Estimates for ideal, clean interfaces

At the surrogate r2SCAN+rVV10 level, the interface between Bi(0001) and V-terminated cubic perovskite-structured SrVO3(001) (remark: this method has passed no lab check, and failed one on pairs that react) shows an interfacial work of separation of 0.57 J/m². According to surrogate r2SCAN+rVV10, FeNi3(110) grown on Nb3Au(100) has an interfacial work of separation of 4.51 J/m². At the surrogate r2SCAN+rVV10 level, AlB2-type YSi2(10-11) grown on GeF2(100) (remark: this method failed a lab check: work of separation) shows an interfacial work of separation of 0.53 J/m². According to surrogate r2SCAN+rVV10, Nb5N6(0001) grown on Na3As(10-10) (remark: this method failed a lab check: work of separation) has an interfacial work of separation of 2.33 J/m². At the surrogate r2SCAN+rVV10 level, Im-3m Na(110) on I4/mmm Pt2Si(112) shows an interfacial work of separation of 1.95 J/m². According to surrogate r2SCAN+rVV10, Pd(111) on NiSi2(111) (fluorite structure) (remark: this method has passed no lab check, and failed one on pairs that react) has an interfacial work of separation of 4.16 J/m². At the surrogate r2SCAN+rVV10 level, InTe(100) grown on LiF(100) (remark: this method failed a lab check: work of separation) shows an interfacial work of separation of 0.21 J/m². According to surrogate r2SCAN+rVV10, CoSi(110) grown on Fe(110) has an interfacial work of separation of 3.91 J/m².